Output of a DFT surrogate for real and hypothetical materials (not first-principles results).

ML-r2SCAN+rVV10 run on Ag2 Mg3 Sc2 Se10 Zn3 (R3m) finished: hole mass = 0.8 m_e
ML-DFT-r2SCAN run on CaPdIn₆ intermetallic (P4/mmm) finished: G = 18 GPa